Calculated results with some random noise added

Crystal, Space group, System, Functional, Remark, Result
wurtzite AlN, P63mc, Li_Al-O_N complex, approximate HSE06, -, transition level above valence band (+1/0) 0.56 eV
zinc-blende SiC, -, B atom occupying a Si site beside a B atom occupying a C site, approximate HSE06, -, transition level above valence band (0/-1) 1.88 eV
monoclinic ZrO2, -, C-on-O substitution in the first coordination shell of the O monovacancy, approximate HSE06, C_O–v_O(+6) may not be converged, "+6/0 level, VBM-referenced 2.32 eV"
Si2N2O, Cmc21, O_N substitution beside a N_O substitution, approximate HSE06, -, transition level above valence band (0/-2) 5 eV
monoclinic HfO2, -, Ba on Hf's site next to a vacancy of O, approximate HSE06, -, transition level above valence band (0/-1) 4.8 eV
"hafnon, HfSiO4", -, N_O substitution beside Al replacing a Si atom, approximate HSE06, the host may rearrange around Al_Si–N_O(+2), energy of the +3/+2 transition above the valence band top 1.92 eV
zinc-blende GaAs, -, Mg on Ga's site next to a vacancy of Ga, approximate HSE06, Mg_Ga–v_Ga can rearrange into a lower defect, position of the -3/-4 level above the VBM 1.42 eV
HfZrO4, Pc, "C on O's site next to Ta on Hf's site, an ordered alloy", approximate HSE06, -, ε(-1/-3) referenced to the valence band edge 5.48 eV